# Estimates from a network trained on simulations for real and hypothetical materials (not first-principles results)

| crystal | symmetry | case | theory | remark | result |
|---|---|---|---|---|---|
| Zr6C2N | P42/mnm | - | ML-PBEsol | - | resistivity ρ at 300 K 36 μΩ cm |
| Sr | Fm-3m | (110) surface | ML-r2SCAN+rVV10 | - | γ_surf 0.4 J/m² |
| fcc Rh | - | dilute W impurity | ML-r2SCAN | - | enthalpy of solution from the pure element -1.1 eV |
| Ti2ThO6 | C2/c | Ti/Th site exchange, charge: 0 | ML-r2SCAN | - | energy cost of swapping two nearby atoms 2.7 eV |
| Sn3AlLa4 | Pmm2 | - | ML-r2SCAN | - | E_f -0.8 eV atom⁻¹ |
| amorphous Hf66Al16Ta11Y7 oxide | - | - | ML-r2SCAN+rVV10 | a learned potential made the glass | mass density 8.3 g/cm³ |
| Cr4FeMn3 | P4/mmm | - | ML-PBEsol | - | resistivity ρ at 300 K 33 μΩ cm |
| Ni12V2P7 | P-6 | Ni/V site exchange, charge: 0 | ML-r2SCAN | - | energy cost of swapping two nearby atoms 1.2 eV |
| CsCl-type NdCd(110)/zinc-blende CdO(111)A, coincidence cell 2 | - | - | ML-r2SCAN+rVV10 with HSE06 band edges | this method failed a lab check; 4f levels left out | n-type SBH -0.8 eV |
| melt-quenched amorphous As42Sb28S30 | - | - | ML-r2SCAN+D3 | a learned potential made the glass | formation energy 0.0 eV atom⁻¹ |
| Ta5ZrC6(40-1) | C2/m | - | ML-r2SCAN | - | vacuum work function 3.4 eV |
| Be2SnGeN4 | Pc | - | ML-r2SCAN | - | optical dielectric constant calculated with r2SCAN 5.4 |
| AlYO3 | Ia-3 | interstitial Al, under the most favorable growth conditions for the defect | ML-r2SCAN with HSE06 band edges | further charges may be stable | ΔHf (EF = E_VBM + Eg/2) 0.2 eV |
| Ni4B3–GaN(000-1) interface | - | - | ML-r2SCAN | - | interfacial energy 1.8 J/m² |
| melt-quenched amorphous 63.9La2O3-36.1HfO2 (mol%) | - | - | ML-r2SCAN with HSE06's shift | a learned potential made the glass; this method failed a lab check | predicted Tauc band gap 5.1 eV |
| cubic CaO(100)/hexagonal ZnO(11-20) | - | - | ML-r2SCAN+rVV10 with HSE06 band edges | - | valence band offset ΔEv (positive if lower in ZnO) 0.0 eV |
| trigonal ZrTe2(0001)/orthorhombic RuGa2(010), coincidence cell 2 | - | - | ML-r2SCAN+rVV10 with HSE06 band edges | this method failed a lab check | n-type SBH 0.8 eV |
| (Sm,Ga)Ox-inserted amorphous SiO2/HfO2 (inserted cations: 50% Sm, 50% Ga) | - | - | ML-r2SCAN | a learned potential made the glass; this method failed a lab check; the HfO2 is largely crystalline | ΔVt -0.25 V |
| MgCu2–AlGaAs2(001) interface | - | - | ML-r2SCAN | - | interfacial energy 0.5 J/m² |
| Cd2ZnO4 | Cm | - | ML-r2SCAN+U | - | hole eff. mass 2.3 m_0 |
| Al5Sr | P6/mmm | neutral Sr vacancy, at the Sr-rich extreme | ML-r2SCAN | - | defect formation energy 2.4 eV |
| PtCu6Ti9Sr2O30 | C2/m | - | ML-r2SCAN | - | predicted VBM–CBM gap 0.1 eV |
| cubic SrF2(111)/hexagonal MoSe2(0001), coincidence cell 2 | - | - | ML-r2SCAN+rVV10 with HSE06 band edges | - | valence band offset ΔEv (positive if lower in MoSe2) -4.1 eV |
| GaP0.125As0.875/Al0.625In0.375P heterojunction grown on GaAs0.3125P0.6875(001) | - | - | ML-HSE06 + SOC | this method failed a lab check | conduction band offset ΔEc (positive if lower in GaAs0.875P0.125) -0.3 eV |
| NiZn–CdSe(000-1) interface | - | - | ML-r2SCAN | - | interfacial energy 0.7 J/m² |
| TiZnIn2N | P4/mmm | - | ML-r2SCAN | - | K0 104 GPa |
| BaZnBO3F | P-6 | - | ML-r2SCAN | - | hole eff. mass 3.1 m_0 |
| Ge/Si0.28125Ge0.59375Sn0.125 on Ge(110) | - | - | ML-HSE06 + SOC | this method failed a lab check | conduction band offset ΔEc (positive if lower in Ge) -0.1 eV |
| Sr6N3Cl2F | P-3m1 | - | ML-HSE06 | - | predicted VBM–CBM gap 2.8 eV |
| Rh4Sn3Sb | Pm | - | ML-r2SCAN | - | E_f -0.5 eV atom⁻¹ |
| Ta3P2(001) | Pnma | - | an ML model of the study of adsorption in HSE06 (starting from r2SCAN+U's structures) | - | adsorption energy E_ads of CO calculated with the HSE06 hybrid functional -2.5 eV |
| Ag2CsBrCl2 | P21/m | - | ML-r2SCAN+rVV10 | - | hole eff. mass 2.8 m_0 |